# Approximate values from a learned model (not first-principles results)

We ran ML-r²SCAN on In₁₅SiGe₃Mo₃ in Pm3̄n (remark: without LO-TO splitting) and found that its highest zone-center phonon is 260 cm-1.
We ran ML-r²SCAN on CoP₂ (cobalt diphosphide) in P2₁/c (remark: without LO-TO splitting) and found that its highest zone-center phonon is 491 cm-1.
When Mg3Fe2O7 in Cmc21 is calculated with ML-r²SCAN+U (remark: without LO-TO splitting), the highest zone-center phonon is 665 cm-1.
When CsCdCl₃ (cesium cadmium trichloride) in P4₂2₁2 is calculated with ML-r²SCAN+rVV10 (remark: without LO-TO splitting), the highest zone-center phonon is 269 cm-1.
When RbNaNpBiS4 in P2/m is calculated with ML-r²SCAN+rVV10 (remark: without LO-TO splitting), the highest zone-center phonon is 268 cm-1.
When Cs₃KSrSe₂O₇F₂ in Pc is calculated with ML-r²SCAN (remark: without LO-TO splitting), the highest zone-center phonon is 837 cm-1.
We ran ML-r²SCAN+rVV10 on PbSc₂Si₂Se₈ in Cc (remark: without LO-TO splitting) and found that its highest zone-center phonon is 468 cm-1.
When GaAl4Sb5 in Imm2 is calculated with ML-r²SCAN (remark: without LO-TO splitting), the highest zone-center phonon is 328 cm-1.
When Cu₂CdSiO₂S₂ in C2 is calculated with ML-r²SCAN (remark: without LO-TO splitting), the highest zone-center phonon is 853 cm-1.
We ran ML-HSE on Mg4MnO5 in I4/m (remark: without LO-TO splitting) and found that its highest zone-center phonon is 571 cm-1.
We ran ML-r²SCAN on GaScN2 in Pna21 (remark: without LO-TO splitting) and found that its highest zone-center phonon is 698 cm-1.
We ran ML-r²SCAN on LaSi₂₃ in P1 (remark: without LO-TO splitting) and found that its highest zone-center phonon is 500 cm-1.
We ran ML-r²SCAN on KTl₃Pt₂S₄ in Pm (remark: without LO-TO splitting) and found that its highest zone-center phonon is 356 cm-1.
When SmBi₂TiNbTe₉ in P2₁ is calculated with ML-HSEsol (remark: without LO-TO splitting), the highest zone-center phonon is 247 cm-1.
We ran ML-r²SCAN+U on AgCoF4 in C2/m (remark: without LO-TO splitting) and found that its highest zone-center phonon is 544 cm-1.
We ran ML-r²SCAN+rVV10 on Bi(TeO₃)Cl in Pnma (remark: without LO-TO splitting) and found that its highest zone-center phonon is 775 cm-1.
We ran ML-r²SCAN+U on Bi₂Mo₃WO₁₀ in Ccc2 (remark: without LO-TO splitting) and found that its highest zone-center phonon is 790 cm-1.
When Ta2Mn3VCu3Ni12 in P-6m2 is calculated with ML-r²SCAN (remark: without LO-TO splitting), the highest zone-center phonon is 321 cm-1.
When Ga₂Si₂O₇ in C2/c is calculated with ML-HSE (remark: without LO-TO splitting), the highest zone-center phonon is 1140 cm-1.
When SrTi₂O₅ in C2 is calculated with ML-r²SCAN (remark: without LO-TO splitting), the highest zone-center phonon is 865 cm-1.
We ran ML-r²SCAN+U on Cs₂CoMnO₄ in Cmc2₁ (remark: without LO-TO splitting) and found that its highest zone-center phonon is 742 cm-1.
We ran ML-r²SCAN on Be3Zn9Te8S4 in P21212 (remark: without LO-TO splitting) and found that its highest zone-center phonon is 541 cm-1.
We ran ML-r²SCAN on RbSr₄(BO₃)₃ in Ama2 (remark: without LO-TO splitting) and found that its highest zone-center phonon is 1299 cm-1.
When PCrLaO6 in P42nm is calculated with ML-r²SCAN+U (remark: without LO-TO splitting), the highest zone-center phonon is 957 cm-1.
We ran ML-r²SCAN+U on FeAsO₄ (iron(III) arsenate) in P2/c (remark: without LO-TO splitting) and found that its highest zone-center phonon is 788 cm-1.
We ran ML-r²SCAN on Sr₄Ca₈Mn₃Ag₃S₂₄ in P6̄m2 (remark: without LO-TO splitting) and found that its highest zone-center phonon is 406 cm-1.
We ran ML-r²SCAN+U on Sr₂SiO₅ in Fddd (remark: without LO-TO splitting) and found that its highest zone-center phonon is 1075 cm-1.
When Sr₂YAg₅S₆ in C2/m is calculated with ML-r²SCAN (remark: without LO-TO splitting), the highest zone-center phonon is 327 cm-1.
When Pb₂GeTiO₆ in C2 is calculated with ML-r²SCAN+U (remark: without LO-TO splitting), the highest zone-center phonon is 777 cm-1.
When Nb₆Si₂O₁₁ in R3̄m is calculated with ML-r²SCAN (remark: without LO-TO splitting), the highest zone-center phonon is 845 cm-1.
We ran ML-PBE0 on RbPbLaF₆ in P3 (remark: without LO-TO splitting) and found that its highest zone-center phonon is 373 cm-1.
We ran ML-r²SCAN+rVV10 on HSb₂F₇ in Pnma (remark: without LO-TO splitting) and found that its highest zone-center phonon is 2467 cm-1.